README: all listed values are machine-learned estimates of what the stated method would give and should not be cited as calculations or measurements. Some random noise has been added.

Turning to the Zn_i defect held at a vacancy whose nearest neighbours include one Zn in Ge (Fd-3m), the ML-HSE06 sequential binding energy (energy with which the preformed neutral cluster holds one further neutral interstitial) amounts to about 4.19 eV.
The ML-r2SCAN number for the work of separation after relaxation of Ni(001) on N-ended TaN(11-21) (ε-TaN structure) with 8.6 N atoms per square nanometre trapped beneath the film (remark: not checked against measurements) is about 2.0 J/m².
The ML-HSE06 data give the neutral-pair binding energy for Cu2O with the O vacancy sitting right next to a single C atom replacing O as about 0.8 eV.
In this work, the neutral complex binding energy for substitutional Si on the In site in the first coordination shell of the N_O substitutional defect in In2O3 (Ia-3) at the ML-HSE06 level is 2.09 eV.
Our ML-r2SCAN+rVV10 estimate of the relaxed work of separation for the Pd(111)-on-ZrO2(-111) (baddeleyite structure) interface carrying C at 0.89 monolayer coverage (remark: this method failed a lab check: a work of adhesion's change between two substrates) is 1.2 J/m2.
